Machine-learning estimates, not calculations

1. tetragonal ZrSiS(001)/NaCl-type PaAs(100) interface: ML-r²SCAN+rVV10 ideal work of separation (W_sep) 1.1 J/m2
2. 413 MAX phase AlTi4N3(0001)/cubic BaNbO3(100) interface: ML-r²SCAN+rVV10 ideal work of separation (W_sep) 2.8 J/m2